Q: What does ML-DFT-HSE06 give for substitutional nitrogen on the oxygen site (N(O)) in CaMoO4 (I41/a, no. 88) (remark: further charges may be stable)?
A: The trap level E_t − E_v (0/-) is 2.25 eV.

Q: What does ML-DFT-r2SCAN give for a-SiO2/(Ge,Sm)O_x/a-HfO2 (Ge:Sm = 75:25 in the interlayer) (remark: a learned potential made the glass; this method failed a lab check; the HfO2 is largely crystalline)?
A: The gate threshold voltage shift is -0.169 V.

Task: estimate the ML-r2SCAN+rVV10 result for B3CS4 (Pnnm) (at 300 K).
Answer: lattice thermal conductivity without isotope scattering 72 W/m·K

Q: What does ML-DFT-r2SCAN give for Sc2MgNb (Cmmm, no. 65)?
A: The bulk modulus B_0 is 63 GPa.

Task: estimate the ML-r2SCAN and r2SCAN+rVV10 result for BaSb2Te4 (Pbam, no. 55).
Answer: ε(0) 26.9

Task: estimate the ML-DFT-PBEsol result for TiMnN2 (Fd-3m).
Answer: bulk modulus B_0 278 GPa

Q: What does ML-r2SCAN+rVV10 with HSE06 band edges give for the NiSi2(110)/1L antimonene junction (remark: this method failed a lab check)?
A: The n-type Schottky barrier height is 0.77 eV.

Task: estimate the ML-DFT-r2SCAN result for ScIn7N8 (Cm).
Answer: bulk modulus B_0 140 GPa

Task: estimate the ML-DFT-r2SCAN result for BiScTa2O8 (P-1, no. 2).
Answer: ε_∞ 5.17

Task: estimate the ML-r2SCAN+U result for CrHfTaO6 (P42nm, no. 102).
Answer: electron effective mass 1.52 m_0

Task: estimate the ML-HSE06 + SOC result for the junction between Hg0.375Zn0.5Cd0.125Te and InSb grown on MgTe(001) (remark: this method failed a lab check).
Answer: VBO (Hg0.375Zn0.5Cd0.125Te − InSb) -0.46 eV

Task: estimate the ML-DFT-r2SCAN result for technetium in hexagonal close-packed cobalt at 800 K.
Answer: GB segregation free energy -0.22 eV

Task: estimate the ML-DD-RSH-CAM result for K on Rb's site in elpasolite Rb2KInF6 (remark: further charges may be stable).
Answer: trap level E_t − E_v (0/-) 9.34 eV

Q: What does ML-DFT-r2SCAN give for K4Rb4TiPbO8 (I41/amd, no. 141)?
A: The bulk modulus B_0 is 36.5 GPa.

Task: estimate the ML-DFT-r2SCAN result for CaZnAg2BiRuF12 (P42nm, no. 102).
Answer: effective mass (holes) 23.2 m_0

Q: What does ML-DFT-r2SCAN give for NpGeS3 (P21/c, no. 14)?
A: The shear modulus is 24.9 GPa.

Q: What does ML-DFT-r2SCAN give for Rb2HgB9S9 (P-1, no. 2)?
A: The effective mass (holes) is 4.2 m_0.

Task: estimate the ML-DFT-r2SCAN result for Ba2Sr6Sb4SeS (I-4, no. 82).
Answer: electronic contribution to the dielectric constant from r2SCAN 7.24

Q: What does an ML model of a dielectric-dependent hybrid + SOC give for the junction between YScO3 and CaZrO3 grown on PrScO3(001) (remark: this method failed a lab check)?
A: The VBO (YScO3 − CaZrO3) is 0.63 eV.

Q: What does ML-r2SCAN+rVV10 with HSE06 band edges give for I4/mmm Pt2Si(112) on Pmc21 AlGaN2(100) [wurtzite (11-20)] (remark: this method failed a lab check)?
A: The n-type Schottky barrier height is 2.10 eV.

Q: What does ML-DFT-r2SCAN give for glassy Ga0.34Na0.34Fe0.32 (remark: a learned potential made the glass)?
A: The energy of formation ΔE_f is 0.09 eV/atom.

Q: What does ML-DFT-HSE06 give for NaRa2Ca2ZrS4 (P-4, no. 81)?
A: The estimated E_g is 0.18 eV.

Task: estimate the ML-r2SCAN+rVV10 result for a (1 0 3)-oriented surface of Zr2Sc3Sn3Pt2Au2 (Pmm2, no. 25).
Answer: surface energy σ 1.79 J/m^2

Q: What does ML-r2SCAN+U give for Ni2Mn3O8 (Pmn21, no. 31)?
A: The electron effective mass is 1.90 m_0.

Task: estimate the ML-r2SCAN, quasi-harmonic to first order result for BaHfPtO10 (P2/m, no. 10).
Answer: r2SCAN-calculated average linear thermal expansivity at T = 300 K 14.4 ppm/K

Q: What does ML-HSE06, on the structure from r2SCAN give for KNa3Ag4(S2)4 (P-3m1, no. 164)?
A: The ion-clamped dielectric constant from the HSE06 hybrid functional is 5.41.

Q: What does an ML model of the study of adsorption in HSE06 (starting from r2SCAN's structures) give for a (0 1 0)-oriented surface of La4RhO3 (Cmmm, no. 65)?
A: The ΔE_ads(CO) at the HSE06 level is -1.50 eV.

Q: What does ML-DFT-r2SCAN give for MgSc7Zn7Ga7Rh7 (P-3m1, no. 164)?
A: The Drude plasma energy ħΩ_p is 3.42 eV.

Q: What does ML-DFT-r2SCAN give for FeHf on a-ZrO2 (remark: a learned potential made the glass)?
A: The ideal work of separation with unrelaxed surfaces is 3.90 J/m^2.

Q: What does ML-DFT-r2SCAN give for Ra3IrO6 (R-3, no. 148) (at 300 K)?
A: The lattice thermal conductivity without isotope scattering is 1.79 W/m·K.

Task: estimate the ML-r2SCAN+rVV10 result for RbSbO3 (Cmc21, no. 36).
Answer: ΔE_f -1.73 eV/atom

Task: estimate the ML-r2SCAN+rVV10 result for R3m InSe(0001) on Pnma FeS(001), fit 2 (remark: this method failed a lab check).
Answer: interfacial work of separation 0.28 J/m^2